1. junction between In0.3125Ga0.6875As and InP0.3125Sb0.6875, coherently strained to (001)-oriented GaSb: ML-HSE06+SOC (remark: this method failed a lab check) Ev(first layer) - Ev(second layer) -0.32 eV
2. cubic perovskite thallium magnesium trifluoride: ML-r2SCAN+U and HSE06 optical dielectric constant 2.99